Approximate values: calculated results with some random noise added.

What does approximate HSE06 + SOC give for the valence band offset (Al0.1875Ga0.8125As0.25Sb0.75 relative to In0.625Ga0.375As0.8125Sb0.1875) of the interface of Al0.1875Ga0.8125As0.25Sb0.75 with In0.625Ga0.375As0.8125Sb0.1875 on GaSb(001)? about 0.29 eV.
With exchange and correlation described by approximate PBE0, the E_b (V_{Al}⁻² + V_{O}⁺² ⇌ (V_{Al}-V_{O})⁰, positive means attraction) for the vacancy-vacancy pair (V_{Al}–V_{O}) in alpha-Al2O3 (remark: v_Al can rearrange into a lower defect) is 2.98 eV.
This section concerns the interface of Al0.4375Ga0.5625As0.3125P0.6875 with AlP on GaP(001), whose conduction band offset (AlP relative to Al0.4375Ga0.5625As0.3125P0.6875) in approximate HSE06 + SOC is -0.12 eV.
In the approximate HSE06 description of the N-Sr pair (N_{O}–Sr_{Zr}) in baddeleyite (ZrO2), the metastable transition level ε(+4/+3) measured down from the CBM is 4.79 eV.
For a (10-13) grain boundary in Ru with O in hole 1 and C in hole 2 and O in hole 3, approximate r2SCAN gives the ΔE_seg per defect as -1.40 eV.
Approximate r²SCAN with HSE06 band edges barrier height Φ_Bn for the ReSi–Si(111) interface, with Pt segregated at the interface (remark: this method failed its lab check): 0.6 eV.
